Estimated by a model fitted to DFT

| Compound | Symmetry | Case | Theory | Remark | Result |
|---|---|---|---|---|---|
| Si | - | As interstitial migration, charge state 0 | ML-predicted DFT (r2SCAN) | - | migration barrier 0.23 eV |
| monoclinic HfO2 | - | H_i-Ni_i associate | ML-estimated hybrid DFT (HSE06) | - | pairing energy (positive if bound) for (H_i–Ni_i)³⁻ formed from H_i¹⁻ + Ni_i²⁻ 0.05 eV |
| zinc-blende GaP | F-43m | As on P's site next to a vacancy of Ga | ML-estimated hybrid DFT (HSE06) | - | pairing energy (positive if bound) for (As_P–V_Ga)⁰ formed from As_P⁰ + V_Ga⁰ 0.58 eV |
| α-quartz SiO2 | - | Ca_Si-F_i associate | ML-hybrid DFT (HSE06) | - | pairing energy (positive if bound) for n-type limit, EF = Ec -0.82 eV |
| hafnon (HfSiO4) | - | Cd_Si-Sn_Si associate | ML-hybrid DFT (HSE06) | shallow levels aren't counted | (4-/2-) transition level above the valence band 6.25 eV |
| AlLaO3 | #167 | Si interstitial migration, rhombohedral, charge state +4 | surrogate hybrid DFT (HSE06) | - | migration barrier 2.11 eV |
| SrTiO3 | I4/mcm | Al migration by the interstitial mechanism, tetragonal, charge +3 | ML-estimated hybrid DFT (HSE06) | - | migration barrier 0.88 eV |
| 2H-WS2 | P63/mmc | Fe on W's site next to Y on W's site | estimated hybrid DFT (HSE06) | - | pairing energy (positive if bound) for (Fe_W–Y_W)¹⁻ formed from Fe_W⁰ + Y_W¹⁻ 0.21 eV |
| h-BN | P63/mmc | As on N's site next to Mg on B's site | estimated hybrid DFT (HSE06) | shallow levels aren't counted | (1-/0) acceptor level above the valence band 3.5 eV |
| ZnTe | F-43m | Ti on Zn's site next to Zr on Zn's site | estimated hybrid DFT (HSE06) | shallow levels aren't counted | (2+/3+) triple donor level above the valence band 0.16 eV |
| zinc-blende InP | F-43m | Ag on In's site next to P on In's site | ML-hybrid DFT (HSE06) | shallow levels aren't counted | (0/1+) donor level above the valence band 0.15 eV |
| θ-Al2O3 | - | C_Al-C_i associate | ML-estimated hybrid DFT (HSE06) | shallow levels aren't counted | (2+/3+) triple donor level above the valence band 1.51 eV |
| zinc-blende AlAs | F-43m | In on Al's site next to Re on Al's site | ML-estimated hybrid DFT (HSE06) | shallow levels aren't counted | (1-/0) acceptor level above the valence band 1.94 eV |
| Sc2O3 | Ia-3 | vanadium migration by the interstitial mechanism, bixbyite, charge +2 | ML-predicted DFT (r2SCAN) | - | migration barrier 2.29 eV |
| monoclinic ZrO2 | P21/c | Ga on Zr's site next to Mo on Zr's site | estimated hybrid DFT (HSE06) | shallow levels aren't counted | (1+/2+) double donor level above the valence band 0.41 eV |
| C | Fd-3m | interstitial H next to interstitial K | ML-predicted hybrid DFT (HSE06) | - | pairing energy (positive if bound) for (H_i–K_i)⁰ formed from H_i¹⁻ + K_i¹⁺ 2.03 eV |
| CuAu-I ordered In0.5Ga0.5As | #115 | Mg_In-Y_In associate, an ordered alloy | ML-hybrid DFT (HSE06) | - | pairing energy (positive if bound) for neutral pair from neutral constituents -0.02 eV |
| TaLiO3 | #161 | Sb interstitial migration, rhombohedral, charge state +5 | ML-DFT (r2SCAN) | - | migration barrier 3.49 eV |
| cassiterite (SnO2) | - | C_O-Ga_Sn associate | estimated hybrid DFT (HSE06) | - | pairing energy (positive if bound) for (C_O–Ga_Sn)¹⁺ formed from C_O²⁺ + Ga_Sn¹⁻ 1.75 eV |
| β-Si3N4 | P63/m | Ti on Si's site next to interstitial C | estimated hybrid DFT (HSE06) | - | pairing energy (positive if bound) for n-type limit, EF = Ec -0.57 eV |
| SiC | #216 | vanadium interstitial migration, 3C, charge state +2 | surrogate DFT (r2SCAN) | - | migration barrier 2.8 eV |
| Ge | - | Cu_i-Fe_i associate | ML-hybrid DFT (HSE06) | - | pairing energy (positive if bound) for p-type limit, EF = Ev -0.04 eV |
| wurtzite BeO | - | Cu_Be-S_O associate | ML-hybrid DFT (HSE06) | - | pairing energy (positive if bound) for (Cu_Be–S_O)²⁺ formed from Cu_Be⁰ + S_O²⁺ 1.39 eV |
| HfZrO4 | Pc | Ga on Hf's site next to In on Hf's site, an ordered alloy | ML-estimated hybrid DFT (HSE06) | - | pairing energy (positive if bound) for (Ga_Hf–In_Hf)⁴⁻ formed from Ga_Hf³⁻ + In_Hf¹⁻ -0.22 eV |
| AlN | - | C_Al-Fe_i associate | surrogate hybrid DFT (HSE06) | - | pairing energy (positive if bound) for neutral pair from neutral constituents 2.44 eV |
| Si2N2O | #36 | Y interstitial migration, orthorhombic, charge state +1 | estimated DFT (r2SCAN) | - | migration barrier 0.98 eV |
| beta-Ga2O3 | #12 | Mo_Ga-Ga_i associate | ML-estimated hybrid DFT (HSE06) | - | pairing energy (positive if bound) for (Mo_Ga–Ga_i)⁴⁺ formed from Mo_Ga¹⁺ + Ga_i³⁺ -0.78 eV |
| zinc-blende ZnS | #216 | V_S-Ni_i associate | estimated hybrid DFT (HSE06) | shallow levels aren't counted | (2+/3+) triple donor level above the valence band 0.19 eV |
| bixbyite In2O3 | Ia-3 | Ga on In's site next to interstitial vanadium (V, which isn't a vacancy) | ML-hybrid DFT (HSE06) | - | pairing energy (positive if bound) for (Ga_In–vanadium_i)³⁺ formed from Ga_In⁰ + vanadium_i³⁺ 0.55 eV |
| zinc-blende CdTe | F-43m | C on Cd's site next to N on Te's site | ML-predicted hybrid DFT (HSE06) | shallow levels aren't counted | (1-/1+) transition level above the valence band 1.12 eV |
| C-type Y2O3 | - | Al_Y-Sc_Y associate | ML-predicted hybrid DFT (HSE06) | - | pairing energy (positive if bound) for neutral pair from neutral constituents 0.17 eV |
| InGaZnO4 | P2/m | Ag on In's site next to Zr on In's site, an ordered alloy | ML-predicted hybrid DFT (HSE06) | - | pairing energy (positive if bound) for neutral pair from neutral constituents 2.78 eV |